# A fitted model's guesses for known or invented materials (not calculations)

With ML-r2SCAN, we obtain for amorphous Al2O3 with a CuSi3 metal gate (remark: a learned potential made the glass; this method failed a lab check) an effective work function (EWF) of 4.05 eV.
Calculations on amorphous HfSiO4 with a crystalline AlC metal gate with ML-r2SCAN (remark: a learned potential made the glass; this method failed a lab check) yield an effective work function (EWF) of 3.91 eV.
With ML-r2SCAN, we obtain for amorphous ZrO2 with a Cr3Ag metal gate (remark: a learned potential made the glass; this method failed a lab check) an effective work function (EWF) of 3.97 eV.
Calculations on amorphous Al2O3 with a crystalline Mo3VC4 metal gate, with 4.5 interfacial O atoms per nm² with ML-r2SCAN (remark: a learned potential made the glass; this method failed a lab check) yield an effective work function (EWF) of 4.44 eV.